Calculated results with some random noise added

approximate r2SCAN predicts that interstitial Pt atoms carrying total charge 0 in CdTe (space group F-43m) (zinc-blende) has an energy barrier for diffusion (excluding formation) (in all three dimensions) of 0.54 eV. approximate r2SCAN gives Si atom at an interstitial site in charge state 0 in GaP (zinc-blende) an activation energy for migration (in all three dimensions) of 1.07 eV. approximate r2SCAN gives diffusing Ni interstitials, q = 0 in YOF (space group R-3m) (rhombohedral) an activation energy for migration (within the (0 0 1) plane) of 0.66 eV. approximate HSE06 gives N_S with a neighbouring V_S carrying total charge -1 in WS2 (space group P63/mmc) (bulk 2H) a rate-limiting migration barrier (within the (0 0 1) plane) of 3.76 eV. approximate r²SCAN predicts that vacancy-mediated vanadium diffusion on the Zr sublattice in rock-salt NZr (remark: The lowest form has the vacancy as far from the guest as the definition allows, so they may repel, and be kept together only by the definition) has a ΔE_m for 3D migration of 4.13 eV. approximate HSE06 gives the +2 state of interstitial Ge atoms in BN (space group P63/mmc) (hexagonal) a migration barrier (within the (0 0 1) plane) of 0.41 eV. approximate r2SCAN gives C_i carrying total charge -2 in Al2O3 (corundum) a migration enthalpy (in all three dimensions) of 2.45 eV. approximate r2SCAN gives S interstitial carrying total charge 0 in InGaAs2 (ordered zinc-blende) a migration barrier (within the (0 0 1) plane) of 0.66 eV. approximate r2SCAN predicts that Mg on W moving with a neighbouring V_W in W (bcc) has a diffusion barrier (in all three dimensions) of 2.17 eV. approximate r2SCAN predicts that Ta(i)(+2) in β-Si3N4 (unpaired electrons: 3) has a diffusion barrier (along [0 0 1]) of 1.67 eV. approximate r2SCAN gives In atom at an interstitial site in the +3 charge state in ZnTe (zinc-blende) (remark: In r2SCAN a form with the displaced host atom further from the guest, or the host further rearranged, lies up to 0.9 eV below the lowest compact form) a kinetic barrier to long-range diffusion (in all three dimensions) of 1.15 eV. approximate r2SCAN predicts that Ta substituting Sn and migrating via a Sn vacancy in the -3 charge state in SnO2 (space group P42/mnm) (rutile) has an activation energy for migration (along [0 0 1]) of 3.09 eV. approximate HSE06 predicts that interstitial Mn with charge +2 in LiTaO3 (rhombohedral, unpaired electrons: 5) has a rate-limiting migration barrier (in all three dimensions) of 3.16 eV. approximate r2SCAN gives migration of interstitial F in HfZrO4 (space group Pc) (ordered ferroelectric, charge -1) a migration enthalpy (along [0 0 1]) of 0.57 eV. approximate r2SCAN predicts that P migration by the vacancy mechanism in BAs (space group F-43m) (zinc-blende, on As's site, paired with a vacancy of As, charge +1) (remark: r2SCAN's barrier changed by +0.53 eV from the smaller supercell to the larger, so it may not be converged in the cell's size; The final single points moved r2SCAN's barrier by -0.16 eV, so it depends on the k-points, or on which electronic state a run finds; In r2SCAN the search met a form with two or more host atoms on other elements' sites, 4.3 eV under the path's top; In r2SCAN a state with 2 unpaired electrons is lower at the lowest form or the saddle, and no path was calculated in it) has a diffusion barrier (in all three dimensions) of 6.41 eV. approximate r2SCAN gives O atom at an interstitial site with charge 0 in GaAs (space group F-43m) (zinc-blende) a migration energy (in all three dimensions) of 1.87 eV.